ML-DFT-r2SCAN predicts that Sr₅PdGa₂ in I4/mcm has an unscreened plasma frequency of 1.97 eV.
ML-DFT-HSE06 gives Ge_In in ordered In₀.₈₇₅Al₀.₁₂₅As in F-43m (remark: further charges may be stable) a trap level Et − Ev (+1/0) of 0.68 eV.
ML-DFT-r2SCAN gives Ba₂HgF₆ in Immm an electron effective mass of 0.79 m₀.
ML-r2SCAN+rVV10 predicts that glassy Ta₁₇.₃La₅.₉Hf₄Nb₃.₇O₆₉.₂ (remark: a learned potential made the glass) has an E-modulus of 91 GPa.
ML-r2SCAN+rVV10 predicts that RbEr₂Ag₃Te₅ in Cmcm (remark: without LO-TO splitting) has a top zone-centre optical mode of 155 cm^-1.
ML-r2SCAN+rVV10 with HSE06 band edges predicts that Sn on Ga's site in In3GaAs4 in P-43m (in the growth that favours it most) (remark: further charges may be stable) has an E_form (EF at midgap) of -0.27 eV.
ML-DFT-r2SCAN predicts that W3Rh on amorphous HfSiO4 with 7 O/nm² between them (remark: a learned potential made the glass) has a W_sep (unrelaxed) of 1.19 J/m2.
ML-r2SCAN+rVV10 predicts that CaAgAs in Pnma has a rigidity modulus of 38.6 GPa.
ML-DFT-r2SCAN predicts that Ru at infinite dilution in In (indium metal) in I4/mmm has a solution energy relative to the elemental solute of 1.27 eV.
an ML model of a dielectric-dependent hybrid+SOC predicts that the junction between β-Al₀.₅In₀.₂₅Ga₁.₂₅O₃ and β-AlₓIn₁₋ₓGaO₃ (x = 0.75) on a (010) β-Ga₂O₃ substrate (remark: this method failed a lab check) has an electron barrier from β-Al₀.₅In₀.₂₅Ga₁.₂₅O₃ into β-Al₀.₇₅In₀.₂₅GaO₃ of 0.29 eV.
ML-DFT-r2SCAN gives the Mo₃CP(010) surface in Cmcm a surface energy γ of 1.97 J/m2.
ML-r2SCAN+rVV10 with HSE06 band edges predicts that Co(0001) on Cu2O(111) (cuprite structure) has an electron barrier height of 0.94 eV.
ML-r2SCAN+rVV10 with HSE06 band edges gives P-43m copper tantalum selenide (100) on a P6₃22 CaTa₄O₁₁(10-12) substrate a hole barrier from Cu₃TaSe₄ into CaTa₄O₁₁ of 2.31 eV.
ML-r2SCAN+rVV10 with HSE06 band edges gives the thallium(10-10)/indium monoselenide monolayer junction (remark: this method failed a lab check) an electron barrier height of 0.07 eV.
ML-DFT-r2SCAN predicts that LaCoSc in P4/nmm has an electron-phonon resistivity at 300 K of 61 uOhm cm.
ML-DFT-r2SCAN gives Y₂Pt₅Ga₄ in Fmmm an estimated bandgap energy of 0.00 eV.
ML-r2SCAN with HSE06 band edges gives Cl_O in Fr₂Rb₅O₂Br₃ in I4/mmm (in the growth limit that most favours this defect) (remark: further charges may be stable) an E_form (EF at midgap) of 0.36 eV.
ML-r2SCAN+rVV10 gives ordered KIn₁.₅Ga₁.₅Te₅ in C2/c a rigidity modulus of 10.3 GPa.
ML-DFT-r2SCAN predicts that the (10-12) surface of BaMgNiF6 in P-31c (from the bulk band edges) has an ionization potential (IP) of 7.31 eV.
ML-r2SCAN+rVV10 with HSE06 band edges predicts that Pm-3m Ca₃SnO(110) on a R-3c lanthanum aluminate (10-14) substrate has a hole barrier from Ca₃SnO into LaAlO₃ of 5.20 eV.
ML-r2SCAN+rVV10 gives K₄Na₈Ti₁₅O₃₆ in P-3 an E_form of -3.04 eV atom⁻¹.
ML-DFT-PBEsol predicts that NiOF in P21/c has a rigidity modulus of 61 GPa.
ML-r2SCAN, without spin-orbit coupling, over all directions gives LiAg₂Bi₇S₁₂ in Cmce an electron effective mass of 0.32 m₀.
an ML model of a learned potential predicts that glassy Si₂₄.₅Y₆.₄Ta₄.₆O₅₂.₈N₁₁.₆ has a mass density (ρ) of 3.71 g cm⁻³.
ML-DFT-HSE06 gives the (0001) surface of Bi2MnTe4 in R-3m (from the bulk band edges) an ionization potential (IP) of 5.14 eV.
ML-DFT-r2SCAN gives Sr2In2O5 in C2/m an estimated bandgap energy of 2.14 eV.
ML-DFT-r2SCAN predicts that Ag₄Mo₂O₉ in P-1 has an E_form of -1.18 eV atom⁻¹.
ML-DFT-HSE06 predicts that amorphous Si49Sr26Sc25 oxynitride with 20% N (remark: a learned potential made the glass) has an estimated Eg (with band tails) of 4.39 eV.
ML-r2SCAN+rVV10 predicts that Fm-3m Fe3Si(110) on I-42d ZnSiAs2(110) (remark: this method failed a lab check) has a work of separation of 2.30 J/m2.
ML-DFT-r2SCAN gives GeIn5Zn4 in P4/mmm an E_form of 0.12 eV atom⁻¹.
ML-r2SCAN+rVV10 gives glassy GeTeSe (atomic ratio Ge:Te:Se = 12:22:66) (remark: a learned potential made the glass) an E-modulus of 14.7 GPa.